CsAuNb2O7 (No. 14) by ML-DD-r2SCANH with spin-orbit coupling → estimated band gap E_g 3.92 eV
Ba2Ca3Si2N6 (No. 15) by ML-r2SCAN meta-GGA → average electron effective mass 0.70 m_0
C15H23NO5 (P1) by ML-G0W0 with spin-orbit coupling → estimated band gap E_g 7.11 eV
Y2CuZn6 (No. 164) by ML-r2SCAN meta-GGA → modulus of rigidity (G) 22.6 GPa
Cs2TlYBr6 (No. 14) by ML-r2SCAN+rVV10 → m_h 1.08 m_0
Al0.75Ga0.25As0.1875P0.5625Sb0.25/AlSb0.25As0.75 heterostructure, strained to Si0.5Ge0.5 (001) by ML-HSE06 with spin–orbit coupling (remark: this method failed a lab check) → VBO (Al0.75Ga0.25As0.1875P0.5625Sb0.25 − AlAs0.75Sb0.25) -0.14 eV
monoclinic Gd2MoO6 by ML-PBEsol+U → ε_s 18.6
Li3Al2GaTe6 (110) surface (No. 122) by ML-r2SCAN meta-GGA → IP 5.78 eV